Machine-learning estimates, not calculations

Calculations on Nd(0001) (P63/mmc) grown on Hf2Si(101) (I4/mcm) with ML-r²SCAN+rVV10 yield a work of separation of 2.64 J/m2. Calculations on ZnTe(100) (F-43m) grown on YCuO2(11-22) (P63/mmc) with ML-r²SCAN+rVV10 yield a work of separation of 0.86 J/m2. Calculations on Pm-3m TiRu(110) on I4/mcm Hf2Si(101) with ML-r²SCAN+rVV10 yield a work of separation of 3.97 J/m2. Calculations on Si2N2O(110) (Cmc21) grown on BeF2(10-10) (P3121) with ML-r²SCAN+rVV10 yield a work of separation of 2.69 J/m2.